Estimates for ideal, clean interfaces

Al-terminated Ti3AlC2(0001) (312 MAX type)–Ag(111) interface | ML-estimated r²SCAN+rVV10 (remark: this method has passed no lab check, and failed one on pairs that react) | work of separation 2.43 J/m²
Pm-3m Ti3AlN(110) deposited on Cmce CoGe2(110) | ML-estimated r²SCAN+rVV10 | work of separation 4.57 J/m²
Fm-3m BaO(100) deposited on Ibam SiSe2(110) | ML-estimated r²SCAN+rVV10 | work of separation 0.26 J/m²
R-3c AlF3(01-12) deposited on R-3m LiCoO2(0001) | ML-estimated r²SCAN+rVV10 | work of separation 0.67 J/m²
R-3m CuGaO2(01-12) on I-42d CuInSe2(110) | ML-estimated r²SCAN+rVV10 | work of separation 0.48 J/m²
P63/mmc NiAs(10-10) on P63/mmc InSe(0001) | ML-estimated r²SCAN+rVV10 (remark: this method failed a lab check: work of separation) | work of separation 0.27 J/m²
Pm-3m YMg(100) deposited on Cmc21 HfGeTe4(010) | ML-estimated r²SCAN+rVV10 (remark: this method failed a lab check: work of separation) | work of separation 2.48 J/m²
F-43m GaSb(100) deposited on I-42d CuAlTe2(001) | ML-estimated r²SCAN+rVV10 | work of separation 1.59 J/m²
Fm-3m NdSe(100) deposited on P63/mmc Hf2S(0001) | ML-estimated r²SCAN+rVV10 | work of separation 2.08 J/m²
Fm-3m Pd(110) on R3c BiFeO3(11-20) | ML-estimated r²SCAN+rVV10 (remark: this method failed a lab check: work of separation) | work of separation 1.98 J/m²
Fm-3m Al(100) deposited on Immm RbO(013) | ML-estimated r²SCAN+rVV10 (remark: this method failed a lab check: work of separation) | work of separation 0.33 J/m²
R-3 ZnSnF6(01-12) deposited on P63/mmc Al5C3N(0001) | ML-estimated r²SCAN+rVV10 | work of separation 0.57 J/m²
Pm-3m HoRh(110) deposited on I4/mcm W5Si3(110) | ML-estimated r²SCAN+rVV10 | work of separation 3.63 J/m²
P63/mmc Ti2GaN(0001) on Fd-3m MgSc2S4(100) | ML-estimated r²SCAN+rVV10 (remark: this method failed a lab check: work of separation) | work of separation 2.3 J/m²
Pm-3m Fe4N(100) deposited on Fm-3m MgSe(100) | ML-estimated r²SCAN+rVV10 (remark: this method failed a lab check: work of separation) | work of separation 1.74 J/m²
Fm-3m Pt(100) on F-43m InSb(110) | ML-estimated r²SCAN+rVV10 (remark: this method failed a lab check: work of separation) | work of separation 3.12 J/m²
P6/mmm YSi2(11-20) deposited on P63/mcm Sc5Ge3(0001) | ML-estimated r²SCAN+rVV10 | work of separation 2.33 J/m²
Im-3m Nb(110) on P6322 Ni3N(0001) | ML-estimated r²SCAN+rVV10 | work of separation 5.68 J/m²
P6/mmm YbSi2(11-20) deposited on Pbam Ru5Si3(010) | ML-estimated r²SCAN+rVV10 | work of separation 3.63 J/m²
I4/mmm WSi2(001) deposited on I4/mmm Ba4As2O(001) | ML-estimated r²SCAN+rVV10 (remark: this method failed a lab check: work of separation) | work of separation 1.19 J/m²
Pm-3m Ca3PN(100) on P4/nmm BiOI(001) | ML-estimated r²SCAN+rVV10 | work of separation 0.45 J/m²
P4/mmm NbIr(100) on I4/m Hf5Te4(110) | ML-estimated r²SCAN+rVV10 | work of separation 2.86 J/m²
SrMoO4(001) (scheelite type)–Re(0001) interface | ML-estimated r²SCAN+rVV10 (remark: this method failed a lab check: a work of adhesion's change between two substrates) | work of separation 0.9 J/m²
I-43d Y2C3(110) deposited on R3m BaTiO3(11-20) | ML-estimated r²SCAN+rVV10 (remark: this method failed a lab check: work of separation) | work of separation 1.99 J/m²
Pnnm CaCl2(110) on Pa-3 MgSe2(110) | ML-estimated r²SCAN+rVV10 | work of separation 0.66 J/m²
Zr(0001) on Mo2B(101) (CuAl2 structure) | ML-estimated r²SCAN+rVV10 (remark: this method has passed no lab check, and failed one on pairs that react) | work of separation 4.75 J/m²
Cmcm ScSi(001) deposited on Pna21 LiB3O5(100) | ML-estimated r²SCAN+rVV10 (remark: this method failed a lab check: work of separation) | work of separation 0.9 J/m²
P63/mmc ScTe(10-10) deposited on R-3m RbErS2(0001) | ML-estimated r²SCAN+rVV10 (remark: this method failed a lab check: work of separation) | work of separation 0.3 J/m²
Na2O(110) (antifluorite type)–Ir(001) interface | ML-estimated r²SCAN+rVV10 (remark: this method failed a lab check: a work of adhesion's change between two substrates) | work of separation 1.72 J/m²
P63/mmc V2GaC(0001) deposited on Pbcn V2C(110) | ML-estimated r²SCAN+rVV10 | work of separation 4.92 J/m²
Im-3m Ta(110) deposited on P63/mmc Mo2GaC(0001) | ML-estimated r²SCAN+rVV10 | work of separation 6.09 J/m²
Pm-3m Ni3Si(110) deposited on P6/mmm BaAg5(11-21) | ML-estimated r²SCAN+rVV10 | work of separation 2.5 J/m²